{"formula": "PbLa3VO8", "sg": "P-1", "xc": "ML-r²SCAN", "predicted band gap [eV]": 3.04}
{"formula": "P-3m1 Sb2Te (0001) on top of Ccce AuSn4 (001)", "xc": "ML-r²SCAN+rVV10", "remark": "this method failed a lab check", "work of separation [J/m²]": 0.55}
{"formula": "Fm-3m Mg2Si (111) on top of Fm-3m MgSe (100)", "xc": "ML-r²SCAN+rVV10", "remark": "this method failed a lab check", "work of separation [J/m²]": 0.60}
{"formula": "hexagonal Ti", "sg": "P63/mmc, #194", "case": "dilute-limit Rh incorporation", "xc": "ML-r²SCAN", "heat of solution from its element [eV]": -0.89}
{"formula": "monoclinic Sr3Al2P4", "sg": "C2/c, #15", "xc": "ML-r²SCAN+rVV10", "hole mass [m_e]": 0.54}
{"formula": "orthorhombic BaSrZnAs2", "sg": "Cmc21, #36", "xc": "ML-HSE06", "electronic permittivity": 8.9}
{"formula": "tetragonal In2SnO5", "sg": "I41/amd, #141", "xc": "ML-r²SCAN and r²SCAN+rVV10", "electronic permittivity": 4.04}
{"formula": "monoclinic NiGa7Ti24N32", "sg": "Cm, #8", "case": "(100) face", "xc": "ML-r²SCAN", "surface energy [J/m²]": 1.32}
{"formula": "amorphous SiO2/HfO2 interface modified by an oxide layer of 75 at.% P and 25 at.% Lu on a cation basis", "xc": "ML-r²SCAN", "remark": "a learned potential made the glass; this method failed a lab check; the HfO2 is largely crystalline", "threshold shift [V]": -0.378}
{"formula": "P-3m1 Cs2PtC2 (10-10)/C2/m As2Te3 (100) heterostructure", "xc": "ML-r²SCAN+rVV10 with HSE06 band edges", "valence offset (film less substrate) [eV]": 0.72}
{"formula": "Bi28Mo2O47", "sg": "R3m", "xc": "ML-GW (G0W0 from r²SCAN)", "predicted band gap [eV]": 2.20}
{"formula": "monoclinic Li3Cu2O4", "sg": "C2/m, #12", "xc": "ML-r²SCAN", "formation energy [eV per atom]": -1.42}
{"formula": "tetragonal Fe4Co2GaSi", "sg": "P-4m2, #115", "xc": "ML-r²SCAN", "predicted band gap [eV]": 0.00}
{"formula": "tetragonal Ca2Pd4ZnSn3", "sg": "P-4m2, #115", "xc": "ML-r²SCAN", "predicted band gap [eV]": 0.00}
{"formula": "interface between crystalline Al3Ru and amorphous ZrO2", "xc": "ML-r²SCAN", "remark": "a learned potential made the glass; this method failed a lab check", "effective work function [eV]": 3.63}
{"formula": "Al4HgTe7", "sg": "P-3m1", "case": "(0001) surface", "xc": "an ML model of the study of adsorption in HSE06+D4 (starting from r²SCAN+D4's structures)", "adsorption energy of CO by HSE06+D4 [eV]": -0.13}
{"formula": "triclinic RbHfReN4", "sg": "P-1, #2", "case": "Rb self-interstitial, in the growth that favours it most", "xc": "ML-r²SCAN with HSE06 band edges", "remark": "further charges may be stable", "formation energy with Fermi level in mid gap [eV]": 0.49}
{"formula": "cubic SrPbF6", "sg": "Fm-3m, #225", "xc": "ML-r²SCAN", "electron effective mass [electron masses]": 1.00}
{"formula": "TiAl on AlGaN2(10-10)", "xc": "ML-r²SCAN", "interface energy [J/m²]": 0.12}
{"formula": "kesterite AgCuZnSnS4", "case": "Al substitutional on Zn", "xc": "ML-r²SCAN+rVV10 with HSE06 band edges", "remark": "further charges may be stable", "transition level above valence band (+1/0) [eV]": 1.28}
{"formula": "monoclinic Sr(GaF4)2", "sg": "C2/m, #12", "case": "(11-1) face, from the bulk band edges", "xc": "ML-r²SCAN", "ionization energy [eV]": 10.02}
{"formula": "monoclinic AgCuCoF6", "sg": "C2/c, #15", "xc": "ML-r²SCAN+U", "hole mass [m_e]": 5.2}
{"formula": "NaTaO3/La0.5Y0.5GaO3 on BaTiO3(001)", "xc": "an ML model of a dielectric-dependent hybrid with spin–orbit coupling", "remark": "this method failed a lab check", "hole barrier from the first layer into the second [eV]": 0.00}
{"formula": "Fm-3m PrH2(111) on Pm-3m CsCl(110)", "xc": "ML-r²SCAN+rVV10 with HSE06 band edges", "remark": "this method failed a lab check; 4f levels left out", "electron barrier [eV]": 1.35}
{"formula": "monoclinic Hf5ZrC6", "sg": "C2/m, #12", "xc": "ML-r²SCAN", "phonon-limited resistivity at 300 K [μΩ cm]": 14.3}
{"formula": "hexagonal Ba2Zn2SnSi", "sg": "P-6m2, #187", "xc": "ML-HSE06", "predicted band gap [eV]": 0.00}
{"formula": "monoclinic Sr(N3)2", "sg": "P21/m, #11", "case": "(105) face", "xc": "an ML model of the study of adsorption in HSE06 (starting from r²SCAN+rVV10's structures)", "adsorption energy of CO by HSE06 [eV]": -0.11}
{"formula": "amorphous Si17Se52S31", "xc": "ML-r²SCAN", "remark": "a learned potential made the glass", "static dielectric constant": 5.80}
{"formula": "tetragonal NdPoF", "sg": "P4/nmm, #129", "xc": "ML-r²SCAN", "remark": "without LO-TO splitting", "highest zone-center phonon [cm⁻¹]": 262}
{"formula": "Pnma Co2Si(101) on Pnma LaRhO3(110)", "xc": "ML-r²SCAN+rVV10 with HSE06 band edges", "remark": "this method failed a lab check", "electron barrier [eV]": 0.81}
{"formula": "tetragonal NiGaCrO4", "sg": "P4122, #91", "case": "(110) face, from the bulk band edges", "xc": "ML-HSE06", "ionization energy [eV]": 6.55}
{"formula": "Zn3TiVN5", "sg": "P21", "xc": "ML-r²SCAN", "predicted band gap [eV]": 1.95}